Values estimated by a neural network for materials that may not exist (not first-principles results)

We ran ML-r2SCAN on the HfB2/CdZnTe2(001) metal-semiconductor junction and found that its interfacial energy γ is 1.87 J/m². We ran ML-r2SCAN on Th2Co17 (R-3m, rhombohedral) and found that its plasma energy ħω_p is 3.00 eV. We ran ML-r2SCAN+rVV10 on the (10-4) surface of C4Se2F12 (P21/c) and found that its E_surf is 0.13 J/m². When the In0.5Ga0.5As0.375P0.625–Al0.25Ga0.75As heterointerface, coherently strained to (110)-oriented Ge is calculated with ML-HSE06 + spin-orbit coupling (remark: this method failed a lab check), the conduction band lineup (Al0.25Ga0.75As measured from In0.5Ga0.5As0.375P0.625) is 0.18 eV. We ran ML-r2SCAN on Zn4Co4Cu4Ni13 (Cmmm, orthorhombic) and found that its shear modulus μ is 79 GPa. When Se0.84S0.16 glass is calculated with ML-HSE06 (remark: a learned potential made the glass), the predicted band gap excluding tail states is 2.33 eV. We ran ML-r2SCAN and PBEsol+U on ZnAlInS4 (Imma, orthorhombic) and found that its static relative permittivity is 12.5. We ran ML-r2SCAN+rVV10 on MgSe (P3221) (at 300 K) and found that its kL (no isotope scattering) is 3.10 W/(m·K). When the SrGe/GaN(10-10) metal-semiconductor junction is calculated with ML-r2SCAN, the interfacial energy γ is 1.00 J/m². We ran ML-r2SCAN+rVV10 on the (100) surface of MgHgTe2 (I-42d) and found that its IP is 5.69 eV. We ran ML-r2SCAN and r2SCAN+rVV10 on CaLa2As2Te (P2_1/c, monoclinic) and found that its electronic part of the relative permittivity (εel) is 10.2. When Ba0.49Si0.27B0.15Ca0.09O1.34 glass is calculated with ML-r2SCAN (remark: a learned potential made the glass), the static dielectric constant is 11.6. We ran ML-r2SCAN with HSE06 band edges on Ga replacing B in CdB4O7 (Pmn2_1, orthorhombic) (remark: further charges may be stable) and found that its trap level Et − Ev (-1/0) is 5.40 eV. We ran ML-r2SCAN with HSE06 band edges on the ZrRuSi/Si(100) metal-semiconductor junction, with interfacial Ge (remark: this method failed a lab check) and found that its Schottky barrier to the conduction band is 0.30 eV. When F on O's site in Ni3ZnO4 (Pmn21) is calculated with ML-HSE06 (remark: further charges may be stable), the trap level Et − Ev (0/+1) is 2.54 eV. When the (131) Mn2Co3Si surface (Cmmm, orthorhombic) is calculated with ML-r2SCAN, the E_surf is 2.35 J/m².